Estimates for ideal, clean interfaces

Calculations on P63/mmc Ru(10-10) on P63mc CdS(10-10) with ML-r2SCAN+rVV10 (remark: this method failed a lab check: work of separation) yield an ideal work of separation (W$_{sep}$) of 1.97 J m⁻².
Calculations on HoTl (111) grown on Cr$_3$C (010) with ML-r2SCAN+rVV10 yield an ideal work of separation (W$_{sep}$) of 3.61 J m⁻².
Calculations on BaZnO$_2$ (01$\bar{1}$2) grown on Ba$_2$In$_2$O$_5$ (100) with ML-r2SCAN+rVV10 yield an ideal work of separation (W$_{sep}$) of 2.11 J m⁻².
Calculations on Ir$_3$Ge$_7$ (100) grown on Ge (100) with ML-r2SCAN+rVV10 (remark: this method failed a lab check: work of separation) yield an ideal work of separation (W$_{sep}$) of 2.02 J m⁻².
With ML-r2SCAN+rVV10, we obtain for ScAl$_3$ (110) grown on NbIr$_3$ (100) an ideal work of separation (W$_{sep}$) of 4.98 J m⁻².
Calculations on LaN (100) grown on Ba$_3$SiO$_5$ (001) with ML-r2SCAN+rVV10 yield an ideal work of separation (W$_{sep}$) of 0.72 J m⁻².
Calculations on CaMg$_2$As$_2$ (10$\bar{1}$1) grown on Sr$_2$ZnN$_2$ (110) with ML-r2SCAN+rVV10 yield an ideal work of separation (W$_{sep}$) of 0.87 J m⁻².
Calculations on PtCoO$_2$ (0001) grown on Zr$_2$InN (0001) with ML-r2SCAN+rVV10 yield an ideal work of separation (W$_{sep}$) of 7.11 J m⁻².
With ML-r2SCAN+rVV10, we obtain for Nb$_3$Pt (110) grown on Nb$_5$Se$_4$ (110) an ideal work of separation (W$_{sep}$) of 2.87 J m⁻².
With ML-r2SCAN+rVV10, we obtain for MnPt (110) grown on Ti$_2$N (110) an ideal work of separation (W$_{sep}$) of 4.09 J m⁻².
With ML-r2SCAN+rVV10, we obtain for TiAlN$_2$ (001) [rock salt (100)] grown on InN (10$\bar{1}$0) (remark: this method failed a lab check: work of separation) an ideal work of separation (W$_{sep}$) of 2.5 J m⁻².
With ML-r2SCAN+rVV10, we obtain for CoSi (110) grown on HfN (100) an ideal work of separation (W$_{sep}$) of 2.35 J m⁻².
Calculations on Sb$_2$Te$_3$ (0001) grown on LaSeF (0001) with ML-r2SCAN+rVV10 yield an ideal work of separation (W$_{sep}$) of 0.37 J m⁻².
Calculations on BaAg$_5$ (11$\bar{2}$1) grown on AgGaTe$_2$ (110) with ML-r2SCAN+rVV10 (remark: this method failed a lab check: work of separation) yield an ideal work of separation (W$_{sep}$) of 1.01 J m⁻².
Calculations on CoPt (001) grown on Bi$_2$Ti$_4$O$_{11}$ (201) with ML-r2SCAN+rVV10 (remark: this method failed a lab check: work of separation) yield an ideal work of separation (W$_{sep}$) of 1.92 J m⁻².
Calculations on the interface between Ca (001) and TaSi$_2$ (10$\bar{1}$1) (C40 type) with ML-r2SCAN+rVV10 (remark: this method has passed no lab check, and failed one on pairs that react) yield a separation work of 2.05 J m⁻².
With ML-r2SCAN+rVV10, we obtain for YGa$_2$ (0001) grown on TbHg (110) an ideal work of separation (W$_{sep}$) of 2.23 J m⁻².
With ML-r2SCAN+rVV10, we obtain for TaBO$_4$ (110) grown on CaGa$_4$O$_7$ (100) an ideal work of separation (W$_{sep}$) of 1.78 J m⁻².
With ML-r2SCAN+rVV10, we obtain for BaSnO$_3$ (100) grown on IrAs$_3$ (100) an ideal work of separation (W$_{sep}$) of 1.54 J m⁻².
With ML-r2SCAN+rVV10, we obtain for TaNi$_3$ (100) grown on FeNi (101) an ideal work of separation (W$_{sep}$) of 5.14 J m⁻².
Calculations on TiSi$_2$ (111) (Fddd) grown on NdSF (001) with ML-r2SCAN+rVV10 (remark: this method failed a lab check: work of separation) yield an ideal work of separation (W$_{sep}$) of 0.71 J m⁻².
With ML-r2SCAN+rVV10, we obtain for TiSi$_2$ (010) (Fddd) grown on Ti$_5$Se$_4$ (110) an ideal work of separation (W$_{sep}$) of 1.37 J m⁻².
With ML-r2SCAN+rVV10, we obtain for P4/mbm Nb3Si2(100) on P4/nmm HfSiS(001) an ideal work of separation (W$_{sep}$) of 2.03 J m⁻².
Calculations on Ba$_2$BiSbO$_6$ (0001) grown on GaGeTe (0001) with ML-r2SCAN+rVV10 yield an ideal work of separation (W$_{sep}$) of 0.3 J m⁻².